Learned estimates of DFT results for known or invented materials

| Compound | Space group | Functional | Cohesive energy [eV/atom] |
|---|---|---|---|
| AuSn2S | R-3m | ML-r2SCAN meta-GGA | 3.43 |
| LaRh3Ag2 | P4/mmm, #123 | ML-r2SCAN meta-GGA | 4.48 |
| Se10Te3 | R-3m, #166 | ML-r2SCAN+rVV10 | 2.53 |
| Pt12Ge5 | I4/m | ML-r2SCAN meta-GGA | 5.45 |
| Ca3Y2Zn3AsSe2O7 | Pm, #6 | ML-r2SCAN meta-GGA | 4.99 |
| Sr2Pd4GeSb3 | P-4m2 | ML-r2SCAN meta-GGA | 3.96 |
| Ba2Ca3La4 | P21/c | ML-r2SCAN meta-GGA | 2.80 |
| Sc4Mo8P5N15 | Pmmn, #59 | ML-r2SCAN meta-GGA | 5.68 |
| Ca4Sc2NbZn2Ni9 | P4/mmm | ML-r2SCAN meta-GGA | 3.96 |
| LaAlSnS5 | Pnma | ML-r2SCAN+rVV10 | 4.70 |
| C4H4CoN2O10V4 | P21/m, #11 | ML-r2SCAN meta-GGA | 5.50 |
| Sc7Ge3 | Immm, #71 | ML-r2SCAN meta-GGA | 4.64 |
| AgCr2F7 | Imma, #74 | ML-r2SCAN meta-GGA | 4.31 |
| BaY2Au | Cmcm, #63 | ML-r2SCAN meta-GGA | 3.85 |
| ZrVAs3 | Pbcm, #57 | ML-r2SCAN meta-GGA | 4.55 |
| Ti3V4N8 | P63/mmc, #194 | ML-r2SCAN meta-GGA | 6.21 |